Values estimated by a neural network for real and hypothetical materials.

Calculations on ScGe/BP(001) with ML-r²SCAN with HSE06 band edges (remark: this method failed a lab check) yield an electron barrier of 0.8 eV.

With ML-r²SCAN with HSE06 band edges, we obtain for Nb$_3$Ir/AlGaN$_2$(000$\bar{1}$) (remark: this method failed a lab check) an electron barrier of 1.8 eV.

Calculations on YCu$_5$/Si(001), with interfacial Li with ML-r²SCAN with HSE06 band edges (remark: this method failed a lab check) yield an electron barrier of 0.3 eV.

With ML-r²SCAN with HSE06 band edges, we obtain for ScSi on c-BN(001) (remark: this method failed a lab check) an electron barrier of 3.4 eV.